ML estimates for known or invented materials (not first-principles results).

We ran ML-RPBE on a (100) slab of TaW<sub>4</sub> (space group C2/m) and found that its DFT-RPBE CO adsorption energy is -2.09 eV.

We ran ML-r²SCAN+rVV10 on Lu2MnS4 (space group Fd-3m) (remark: without LO-TO splitting) and found that its highest-frequency Γ mode without LO–TO splitting is 339 cm^-1.

We ran ML-r²SCAN with HSE06's shift on amorphous Nb66Co17Hf10Zr7 oxide (remark: a learned potential made the glass; this method failed a lab check) and found that its estimated Tauc optical gap is 4.15 eV.

When amorphous As34Ge31S35 is calculated with ML-r²SCAN+rVV10 (remark: a learned potential made the glass), the energy of formation ΔE<sub>f</sub> is -0.07 eV atom⁻¹.

We ran ML-r²SCAN+rVV10 on Sr<sub>2</sub>NAt (space group R-3m) and found that its bulk modulus K is 46.2 GPa.

When rhombohedral Ti<sub>2</sub>O<sub>3</sub>(01-12) deposited on quartz-type AlAsO<sub>4</sub>(0001) is calculated with ML-r²SCAN+rVV10 (remark: this method failed a lab check), the work per unit area to separate the interface into two free surfaces is 2.18 J/m^2.

We ran ML-r²SCAN on Ba9Na6Eu2Si18 (space group P-3m1) and found that its modulus of rigidity (G) is 26.3 GPa.

We ran ML-r²SCAN on Lu<sub>3</sub>Si<sub>6</sub>N<sub>11</sub> (space group P4bm) and found that its average LTC at 300 K excluding isotope scattering, from r2SCAN Boltzmann transport calculations is 4.6 W/(m·K).

When a-Si<sub>0.95</sub>B<sub>0.05</sub>O<sub>x</sub>N<sub>y</sub> (N/(N+O) = 0.1) is calculated with ML-r²SCAN (remark: a learned potential made the glass), the DC dielectric constant is 4.11.

When monolayer WSSe (Se side down)/Ru(0001) is calculated with ML-r²SCAN+rVV10 with HSE06 band edges (remark: this method failed a lab check), the electron barrier height is 0.98 eV.

We ran ML-r²SCAN+rVV10 on V<sub>Te</sub><sup>0</sup> in Mg<sub>3</sub>ZnTe<sub>4</sub> (space group P-43m) (under tellurium-rich conditions) and found that its formation energy E<sub>f</sub> is 3.82 eV.

When Zr<sub>2</sub>CuAl<sub>2</sub> (space group C2/m) is calculated with ML-r²SCAN, the bulk modulus K is 120 GPa.